{"compound": "Ca3Mg7Zn2", "space_group": "R-3m", "method": "ML-r2SCAN meta-GGA", "L* value": 88.9}
{"compound": "Tb5Zn4Tl", "space_group": "R-3m", "method": "ML-r2SCAN meta-GGA", "imaginary part of the dielectric constant due to interband transitions at 0.75 eV": 15.8}